Crystal	Space group	Theory	Result
AgGa(CO3)2	R-3	ML-r2SCAN+rVV10	valence-band hole effective mass 6.5 m₀
HgIrF6	R-3	ML-DFT-r2SCAN	valence-band hole effective mass 7.4 m₀
Ta2AlTeHO10	C2/m	ML-DFT-r2SCAN	valence-band hole effective mass 3.10 m₀
C4H14N2O10Te2Sb2	P-1	ML-r2SCAN+U+rVV10	valence-band hole effective mass 4.0 m₀
Rb2TlBiCl6	R3	ML-r2SCAN+rVV10	valence-band hole effective mass 0.54 m₀
CeAcN2F	P2_1/m	ML-r2SCAN+rVV10	valence-band hole effective mass 1.90 m₀
Cr(Tl2)F4	P-1	ML-r2SCAN+rVV10	valence-band hole effective mass 13.1 m₀
HfAs2O7	Pnn2	ML-r2SCAN+rVV10, averaged at 300 K	⟨mh*⟩ 6.8 m₀
Bi4HgTe7	P-3m1	ML-r2SCAN+rVV10	valence-band hole effective mass 0.39 m₀
C30H36N2O2	P-1	ML-r2SCAN+rVV10	valence-band hole effective mass 8.9 m₀
Ba5Ga2Se8	Cmce	ML-r2SCAN+rVV10	valence-band hole effective mass 1.44 m₀
Ti2Pb2DyCu3O8	P4/mmm	ML-DFT-r2SCAN	valence-band hole effective mass 0.91 m₀